Crystal	Space group	Theory	Effective mass of a hole (m*h) [mₑ]
Y₁₁Lu₅Sc₂W₃O₃₆	Cmcm, no. 63	ML-r²SCAN	2.68
LuSc₃O₆ (lutetium scandium oxide)	Ia-3, no. 206	ML-r²SCAN	3.00
MgB₅₀C₂	P-42m, no. 111	ML-r²SCAN	0.71
ZnAs	Pbca	ML-r2SCAN+rVV10	0.316
CsAc₃Mn₂O₉ (cesium actinium manganese oxide)	P-3m1, no. 164	ML-r2SCAN+U	2.97
CoMnCrO4	Imma	ML-r2SCAN+U	2.76
CdSnSBr₂	P4₁, no. 76	ML-r2SCAN+rVV10	1.70
RbCs₅I₆ (rubidium cesium iodide)	C2/m, no. 12	ML-r2SCAN+rVV10	3.12
Sr₄PbPt₄O₁₁ (strontium lead platinum oxide)	P-1, no. 2	ML-r²SCAN	2.68
GeBi₄Te₇	Im-3, no. 204	ML-HSE06 + spin-orbit coupling	0.248
MgMnSi₂S₆	C2/c, no. 15	ML-r²SCAN	4.2
PdSe2Cl6	C2/c	ML-r2SCAN+rVV10	3.7
SrCa₅Se₆ (strontium calcium selenide)	C2/m, no. 12	ML-r²SCAN	0.75
AcBi₂TaO₇ (actinium bismuth tantalum oxide)	Imma, no. 74	ML-r²SCAN	1.68
Sr2MgSbAs	Cmc21	ML-r2SCAN+rVV10	0.58
NaSr4Ce3N7	C2/m	ML-r²SCAN	2.07
CsLu₂CuTeSe₃	Cmcm, no. 63	ML-r²SCAN	0.56
SrCuW₂O₈ (strontium copper tungsten oxide)	P-1, no. 2	ML-r²SCAN	5.6
Rb₃CaCd₂Br₉ (rubidium calcium cadmium bromide)	P1, no. 1	ML-r2SCAN+rVV10	2.54
HfP₁₀ (hafnium phosphide)	Cmc2₁, no. 36	ML-r²SCAN	1.17
Fr₄SeCl₂	P4₂/m, no. 84	ML-r2SCAN+rVV10	5.7
Cs₆PH₂Cl₂F₇	C2/m, no. 12	ML-r2SCAN+rVV10	11.2
V₇Cr₂Cl₁₂O₈	Pnna, no. 52	ML-r2SCAN+U	18.2
C₉H₁₄F₃HgN	Ama2, no. 40	ML-r2SCAN+rVV10	3.19
Rb3AlS3	P21/c	ML-r2SCAN+rVV10	10.3
ZnSi₃P₂	I-4m2, no. 119	ML-r²SCAN	0.38
Y₄MnN₅ (yttrium manganese nitride)	P-1, no. 2	ML-r²SCAN	2.47
Ba₂(SnN₂)F₂	P-3m1, no. 164	ML-r²SCAN	2.15
C8H8Ag2N4O5Mo	P-1	ML-r2SCAN+rVV10	6.1
Bi₂CdO₄ (bismuth cadmium oxide)	P2₁/c, no. 14	ML-r2SCAN+rVV10	2.94
B₆H₄Al₂O₁₀Zn	C2/c, no. 15	ML-r2SCAN+rVV10	6.3
RbAsHS₃	C2/m, no. 12	ML-r²SCAN	1.38